Throughout this document, values are a machine-learned model's estimates of what the named functional would produce, not calculations or measurements. Some random noise has been added.

The ML-HSE06 value of the binding energy (energy released when two neutral defects form a neutral pair) for the Ge-on-Hf substitution adjacent to Bi occupying one Zr site in HfZrO4 (Pc) is 0.71 eV.
The ML-HSE06 pair binding energy (neutral charge states, negative if unbound) for the first-neighbour pair formed by S on the O sublattice and Sn on the Cu sublattice in Cu2O is -0.63 eV.
The short answer is that the ML-HSE06 neutral-pair binding energy (positive when the pair is more stable than its separate neutral parts) for In substituting for Ge in the first coordination shell of an extra W atom between lattice sites in germanium is 1.2 eV.
Q: What is the ML-HSE06 neutral-state binding energy for the Ta_Si substitutional defect and the Y_Si substitutional defect in adjacent positions in the Si (Fd-3m) lattice? A: 3.84 eV.
In the case of one Te atom in place of a host O atom and the Ta_i defect on neighbouring sites in Al2O3 (R-3c), the complex binding energy (sum of the two neutral formation energies minus that of the neutral pair) from ML-HSE06 is 1.3 eV.
Estimated defect binding energy (pair and separate parts all uncharged, positive means bound) for one Cl atom in place of a host C atom directly beside one Nb atom in an interstitial position in C (ML-HSE06): 3.8 eV.
Going by ML-HSE06, the neutral complex binding energy for a defect pair in Si with an interstitial Ni atom next to H at an interstitial site should be 1.4 eV.
